Surrogate-model predictions for possibly hypothetical materials (not first-principles results):

## K2PbSi3O9 (I-4m2)
ML-r²SCAN results
in-plane (ab) electron effective mass: 0.75 m0

## MgCdCuPt3O9 (P3)
ML-r2SCAN+U results
in-plane (ab) electron effective mass: 8.8 m0

## Bi4MgSe7 (P-3m1)
ML-r2SCAN+rVV10 results
in-plane (ab) electron effective mass: 0.163 m0

## Pu2ScVCr4O16 (I-4)
ML-r²SCAN results
in-plane (ab) electron effective mass: 9.7 m0

## Zr(HPO3)2 (P-3m1)
ML-r2SCAN+rVV10 results
in-plane (ab) electron effective mass: 0.82 m0

## SiSeF8 (I-4)
ML-r2SCAN+rVV10 results
in-plane (ab) electron effective mass: 3.7 m0

## Li2Mg3Si2 (R3m)
ML-r²SCAN results
in-plane (ab) electron effective mass: 0.30 m0

## Sr2BHO3 (I4mm)
ML-r²SCAN results
in-plane (ab) electron effective mass: 0.76 m0

## Mg2ZnP2 (P3m1)
ML-r²SCAN results
in-plane (ab) electron effective mass: 0.32 m0

## C12H9O3PHf (R3c)
ML-r2SCAN+rVV10 results
in-plane (ab) electron effective mass: 4.8 m0

## Ni2IBr3 (P-3m1)
ML-r2SCAN+U+rVV10 results
in-plane (ab) electron effective mass: 2.53 m0

## Bi2Te2ICl (P3m1)
ML-r2SCAN+rVV10 results
in-plane (ab) electron effective mass: 0.245 m0

## Rb2Th(NdO3)2 (R-3m)
ML-r²SCAN results
in-plane (ab) electron effective mass: 0.64 m0

## La2HfNiO6 (R-3)
ML-r2SCAN+U results
in-plane (ab) electron effective mass: 11.0 m0

## CsInCl2F2 (P4/mmm)
ML-r2SCAN+rVV10 results
in-plane (ab) electron effective mass: 0.52 m0

## KBaAgGeS4 (I-4)
ML-r²SCAN results
in-plane (ab) electron effective mass: 0.40 m0